Please note that all values here are machine-learned estimates of the indicated method's results, not actual calculations or measurements. Some random noise has been added.

For a system consisting of Pd(001) deposited over 0.60 ML of Mn on YOF(0001) (rhombohedral oxyfluoride structure) (remark: this method failed a lab check: a work of adhesion's change between two substrates), the ML-estimated r2SCAN+rVV10 relaxed work of adhesion is 0.7 J/m2.
Our ML-estimated HSE06 estimate of the pairing energy (isolated neutral defects minus neutral pair, positive if bound) for interstitial Al and a single O interstitial in adjacent positions in the quartz-type GeO2 lattice is about 5.1 eV.
Entry for the Ni(111)/Ti-ended 312 MAX-type Ti3AlC2(0001) stack with an amount of O equivalent to 0.07 ML between the layers (remark: this method has passed no lab check, and failed one on pairs that react): ML-estimated r2SCAN+rVV10 impurity-modified work of separation = 4.6 J/m2.
The predicted neutral-pair binding energy for SiC (P63mc) containing a single Cu interstitial and one Ta atom in place of a host Si atom as nearest neighbours, using ML-estimated HSE06, is about 0.9 eV.
